Surrogate-model predictions

Within ML-estimated HSE06, substitutional sodium on the boron sublattice next to rhenium at a boron site in c-BN is found to have a binding energy (positive if they attract) (Na_B(-2) + Re_B(0) → Na_B–Re_B(-2)) of 0.74 eV.
The C interstitial as a nearest neighbour of one N atom in an interstitial position in cubic diamond (C) was studied in ML-predicted HSE06, where its binding energy evaluated at the conduction band's bottom equals 3.41 eV.
Cl on C's site next to interstitial Cu in 3C-SiC was studied in surrogate HSE06, where its binding energy with pair and constituents neutral equals 1.44 eV.
Within ML-predicted HSE06, the Cu interstitial paired with substitutional C on the S site at nearest-neighbour distance in molybdenite (MoS2) (P63/mmc) is found to have a pair binding energy (C_S(-1) + Cu_i(0) → C_S–Cu_i(-1)) of 1.96 eV.
Ga on Hf's site next to La on Zr's site in HfZrO4 (Pc) (an ordered alloy) was studied in estimated HSE06, where its E_B (neutral) equals 1.2 eV.
Within estimated HSE06, a complex of the Ti-on-Zr substitution and one Ti atom in place of a host Zr atom at nearest-neighbour separation in monoclinic ZrO2 is found to have a stabilization energy of the pair in Ti_Zr(0) + Ti_Zr(0) → Ti_Zr–Ti_Zr(0) of 0.11 eV.
Within estimated HSE06, interstitial H and an extra Li atom between lattice sites on neighbouring sites in silicon is found to have a binding energy associated with H_i(+1) + Li_i(+1) → H_i–Li_i(+2) of -0.31 eV.
Re at a site normally held by Cd with substitutional Ga on the Cd site as its nearest neighbour in zinc-blende CdTe (F-43m) was studied in ML-estimated HSE06, where its binding energy associated with Ga_Cd(+1) + Re_Cd(+1) → Ga_Cd–Re_Cd(+2) equals -0.18 eV.
La on the Zn sublattice next to the S monovacancy in zinc-blende ZnS was studied in estimated HSE06, where its pair binding energy at total charge -1 equals 2.11 eV.
Within ML-predicted HSE06, the Na-on-Ga substitution directly beside the Sr_Ga substitutional defect in cubic GaP is found to have a binding energy (positive if they attract) (Fermi level at mid-gap) of -0.54 eV.
Hf on Zn's site next to Li on Zn's site in InGaZnO4 (P2/m) (an ordered alloy) was studied in ML-HSE06, where its equilibrium binding energy at mid-gap equals 0.9 eV.
Within ML-predicted HSE06, interstitial hydrogen beside germanium in place of one tin atom in rutile SnO2 is found to have an energy lowering upon pairing, Ge_Sn(0) + H_i(+1) → Ge_Sn–H_i(+1) of 0.21 eV.
A single P atom replacing Hf with Fe substituting for Hf as its nearest neighbour in ferroelectric orthorhombic HfO2 was studied in estimated HSE06, where its binding energy associated with Fe_Hf(-2) + P_Hf(-1) → Fe_Hf–P_Hf(-3) equals 0.1 eV.
A nearest-neighbor pair of Sc on the Mg site and In on the Mg site in periclase (MgO) was studied in ML-estimated HSE06, where its binding energy for all-neutral constituents equals 0.4 eV.
Within ML-estimated HSE06, the Be_In substitutional defect and P substituting for In on neighbouring sites in bixbyite In2O3 (Ia-3) is found to have a binding energy with pair and constituents neutral of 2.56 eV.
Within estimated HSE06, a Na_i interstitial beside F in place of one Se atom in 2H-WSe2 (P63/mmc) is found to have a binding energy (Fermi level at the conduction band's bottom) of 0.69 eV.